Learned estimates of DFT results for materials that may not exist (not simulated directly).

## CeLiOTe in #129
ML-DFT (r2SCAN) results
electronic part of the relative permittivity (εel): 5.88

## Co4VTi3ZrS4O9 in #2
ML-hybrid DFT (HSE06) results
electronic part of the relative permittivity (εel): 6.79

## W2MgO7 in #96
ML-hybrid DFT (HSE06) results
electronic part of the relative permittivity (εel): 3.57

## vanadia in #43
ML-hybrid DFT (HSE06) results
electronic part of the relative permittivity (εel): 2.97